A fitted model's guesses for materials that may not exist (not calculations)

crystal, symmetry, functional, transverse acoustic velocity [km/s]
Ca2Y2Mg5SiW16C4, P6/mmm, ML-r2SCAN meta-GGA, 2.68